ML estimates for possibly hypothetical materials (not calculations):

an ML model of a learned potential predicts that amorphous As<sub>41</sub>S<sub>21</sub>Se<sub>38</sub> has a ρ of 3.8 g/cc.